Estimates for ideal, clean interfaces

Ni(111) (Fm-3m) with an AuSn(0001) (P6<sub>3</sub>/mmc) overlayer / estimated r2SCAN+rVV10 / W<sub>sep</sub> 2.76 J/m²
I4/mmm Gd2BiO2(001) on I-4 Cu2ZnSnS4(001) / estimated r2SCAN+rVV10 (remark: this method failed a lab check: work of separation) / W<sub>sep</sub> 3.04 J/m²
Fd-3m Fe3O4(110) on P21/m Nb2Se3(10-1) / estimated r2SCAN+rVV10 / W<sub>sep</sub> 0.76 J/m²
TlBiS<sub>2</sub>(0001) (R-3m) with a WN(0001) (P-6m2) overlayer / estimated r2SCAN+rVV10 (remark: this method failed a lab check: work of separation) / W<sub>sep</sub> 1.12 J/m²
Im-3m Na(110) on P63/mmc Zr3Al3C5(0001) / estimated r2SCAN+rVV10 / W<sub>sep</sub> 1.23 J/m²
Im-3m Ta(111) on I4/mmm Pt2Si(100) / estimated r2SCAN+rVV10 / W<sub>sep</sub> 4.57 J/m²
Fm-3m Cu(110) on P63/mmc Os(0001) / estimated r2SCAN+rVV10 / W<sub>sep</sub> 3.84 J/m²
BaNiO3(11-20) (P6_3/mmc)/AgTaF6(001) (P4_2/mcm) / estimated r2SCAN+rVV10 / W<sub>sep</sub> 0.98 J/m²
Fd-3m NdPt2(110) on Pna21 MgGeN2(010) / estimated r2SCAN+rVV10 (remark: this method failed a lab check: work of separation) / W<sub>sep</sub> 2.21 J/m²
AgAuF<sub>4</sub>(112) (I4/mcm) with an YTaO<sub>4</sub>(010) (P2/c) overlayer / estimated r2SCAN+rVV10 / W<sub>sep</sub> 0.84 J/m²
Ti<sub>2</sub>GaC(0001) (P6<sub>3</sub>/mmc) with a NdSe(100) (Fm-3m) overlayer / estimated r2SCAN+rVV10 / W<sub>sep</sub> 2.24 J/m²
Li<sub>3</sub>P(0001) (P6<sub>3</sub>/mmc) with a KNdS<sub>2</sub>(0001) (R-3m) overlayer / estimated r2SCAN+rVV10 / W<sub>sep</sub> 0.52 J/m²
Fm-3m La(111) on Fm-3m InTe(100) / estimated r2SCAN+rVV10 / W<sub>sep</sub> 1.97 J/m²
BaPbO<sub>3</sub>(110) (Imma) with a Nb<sub>4</sub>AlC<sub>3</sub>(0001) (P6<sub>3</sub>/mmc) overlayer / estimated r2SCAN+rVV10 (remark: this method failed a lab check: work of separation) / W<sub>sep</sub> 4.21 J/m²
TiW(111) (Fd-3m) [bcc (111)] with a LaMg<sub>3</sub>(111) (Fm-3m) overlayer / estimated r2SCAN+rVV10 / W<sub>sep</sub> 2.94 J/m²
TaN(11-20) (P-6m2) with a Ta<sub>5</sub>N<sub>6</sub>(0001) (P6<sub>3</sub>/mcm) overlayer / estimated r2SCAN+rVV10 / W<sub>sep</sub> 3.09 J/m²